- Sc4As2Se3 in Immm: ML-HSE06 estimated band gap 0.13 eV
- monoclinic V7Ga7Cu3Bi14O46 in P21/m, #11: ML-HSE06 estimated band gap 1.50 eV
- Lu2MnB4O10 in P21/c: ML-HSE06 estimated band gap 5.48 eV
- monoclinic BiRuIrTeSeS in P21, #4: ML-HSE06 estimated band gap 0.92 eV
- monoclinic SrAg3Bi3AsS15 in P21/c, #14: ML-HSE06 estimated band gap 0.04 eV
- orthorhombic PdGaAlO5 in Pnnm, #58: ML-HSE06 estimated band gap 2.75 eV
- monoclinic Rb2NaVCd2Fe4Br22 in C2/c, #15: ML-HSE06 estimated band gap 2.34 eV
- monoclinic Ba2Li2GeO4 in C2/m, #12: ML-HSE06 estimated band gap 2.60 eV
- monoclinic Zr2TaSe6 in C2/m, #12: ML-HSE06 estimated band gap 0.00 eV
- Sn3PtS8 in R-3m: ML-HSE06 estimated band gap 1.90 eV
- AgNa2AsOS3 in Cm: ML-HSE06 estimated band gap 2.68 eV
- triclinic BaPu2F8 in P-1, #2: ML-HSE06 estimated band gap 3.35 eV
- rhombohedral Sr4TiCo4Pb15O27 in R3m, #160: an ML model of an optimally tuned hybrid estimated band gap 2.47 eV
- hexagonal Tl5Sn3Br12 in P-62m, #189: ML-HSE06 estimated band gap 0.00 eV
- hexagonal AgBe4SbTe7 in P63mc, #186: ML-HSE06 estimated band gap 0.25 eV
- rhombohedral LiNdTe2 in R-3m, #166: ML-DD-r²SCANH with spin-orbit coupling (remark: 4f levels left out) estimated band gap 1.52 eV